ML estimates for materials that may not exist (not simulated directly):

| Crystal | Space group | Case | Method | DFT-r2SCAN NH₃ adsorption energy [eV] |
|---|---|---|---|---|
| Pd₃Ga | No. 59 | (001) surface plane | ML-r2SCAN meta-GGA | -0.74 |